largely disordered NbHf/a-Al$_2$O$_3$, with 4.5 O/nm² at the interface / ML-DFT-r2SCAN (remark: a learned potential made the glass) / W$_{sep}$ (unrelaxed) 2.9 J/m2
S1 Se3 Si4 (space group Pmn2$_1$) / ML-r²SCAN+rVV10 / modulus of rigidity 26 GPa
amorphous As$_{17}$Ge$_7$Se$_{36}$Te$_{40}$ / ML-DFT-HSE06 (remark: a learned potential made the glass) / predicted energy gap excluding band tails 1.6 eV
P4 S2 Te1 Y5 (space group I4/mmm) / ML-r²SCAN+rVV10 / heat of formation -1.8 eV per atom
Ti3Al4Sn2Au9 (space group P1) / ML-DFT-r2SCAN / bare plasma frequency ω$_{pl}$ 2.7 eV
Zn(0001) on Si-ended Ti3SiC2(0001) (312 MAX structure) / ML-r²SCAN+rVV10 (remark: this method failed a lab check) / work of separation 1.7 J/m2
Al3 Ga1 N4 (31$\bar{3}$) (space group Cm) / ML-DFT-r2SCAN / γ$_{surf}$ 2.3 J/m2
Ca2 F2 O9 Ti4 (space group C2/m) / ML-DFT-r2SCAN / electron band mass 2.7 m_e
Ce3NiSe4 (space group I-42d) / ML-DFT-r2SCAN / modulus of rigidity 31 GPa
Tl$_2$S$_3$ (dithallium trisulfide) (space group Cmc2$_1$) / ML-r²SCAN+rVV10 / static dielectric constant ε$_0$ 28
Ga8 Pd2 Pt1 (space group C2/m) / ML-DFT-r2SCAN / modulus of rigidity 32 GPa
Ge1 S2 Zn2 (11$\bar{2}$0) (space group R3m) / ML-DFT-r2SCAN / IP 5.2 eV
amorphous Si$_{0.67}$Mg$_{0.33}$O$_x$N$_y$ (N/(N+O) = 0.06) / ML-r²SCAN with HSE06's shift (remark: a learned potential made the glass; this method failed a lab check) / predicted E$_{Tauc}$ 6.0 eV
Pm-3m PrB6(111) on R-3m UO2F2(0001) / ML-r²SCAN+rVV10 with HSE06 band edges (remark: this method failed a lab check; 4f levels left out) / n-type SBH 0.8 eV
amorphous Ge51Na49 oxynitride with 8% N / ML-r²SCAN+rVV10 (remark: a learned potential made the glass) / density (d) 3.7 g cm⁻³
C (carbon) (space group P6$_3$/mmc), As in dilute solid solution / ML-r²SCAN+rVV10 / solution energy relative to the elemental solute 6.1 eV
amorphous Ti$_{0.78}$Zn$_{0.22}$O$_{1.78}$ / ML-r²SCAN+rVV10 (remark: a learned potential made the glass) / energy of formation ΔE$_f$ -3.0 eV per atom
Al$_2$Se$_3$ (dialuminum triselenide) (space group C2/m), substitutional B on the Al site / ML-r²SCAN+rVV10 with HSE06 band edges (remark: further charges may be stable) / E(+/0) - E$_{VBM}$ 0.2 eV
Sm3W2NbO6 (space group C2/m) / ML-DFT-r2SCAN (remark: 4f levels left out) / predicted energy gap 0.0 eV
amorphous Ge$_{19}$Sb$_{22}$Se$_{25}$Te$_{34}$ / ML-r²SCAN with HSE06's shift (remark: a learned potential made the glass; this method failed a lab check) / predicted E$_{Tauc}$ 0.8 eV
IrSb (space group P63/mmc), (10-12) surface / ML-DFT-r2SCAN / work function φ 4.8 eV
AlP/In$_{0.75}$Al$_{0.25}$As$_{0.75}$Sb$_{0.25}$ heterojunction (substrate: GaSb(001)) / ML-HSE06 + spin-orbit coupling (remark: this method failed a lab check) / conduction band offset of In$_{0.75}$Al$_{0.25}$As$_{0.75}$Sb$_{0.25}$ with respect to AlP 0.0 eV
Au2P2S6 (space group P21/c), neutral P vacancy, P-rich / ML-DFT-r2SCAN / energy of formation 2.2 eV
amorphous Pb$_{0.86}$W$_{0.08}$Ga$_{0.06}$O$_{1.19}$ / ML-r²SCAN+rVV10 (remark: a learned potential made the glass) / density (d) 7.9 g cm⁻³
P-4m2 AlInAs2(100) [zincblende (110)] on Cmc21 ZrGeTe4(010) / ML-r²SCAN+rVV10 (remark: this method failed a lab check) / work of separation 0.3 J/m2
Na(110) coating on SrHfO$_3$(001) / ML-r²SCAN+rVV10 with HSE06 band edges / n-type SBH 1.1 eV
SnIrO4 (space group C2/c), (100) surface / ML-RPBE / E$_{ad}$ of O using RPBE 3.2 eV
amorphous Ge$_{0.65}$W$_{0.2}$Sc$_{0.15}$O$_x$N$_y$ (N/(N+O) = 0.25) / an ML model of a learned potential / mass per unit volume 4.3 g cm⁻³
Al1 F6 Rb3 (space group P3m1) / ML-r²SCAN+U (remark: without LO-TO splitting) / highest-frequency Γ mode without LO–TO splitting 637 1/cm
LuSi/ZnTe(001) interface / ML-DFT-r2SCAN / areal energy density of the interface 0.1 J/m2
Rb2Cu(H2P2O7)2·2H2O (space group P-1), (010) surface / ML-DFT-r2SCAN / γ$_{surf}$ 0.2 J/m2
Hf7 Sc1 (space group Immm) / ML-DFT-r2SCAN / bare plasma frequency ω$_{pl}$ 3.2 eV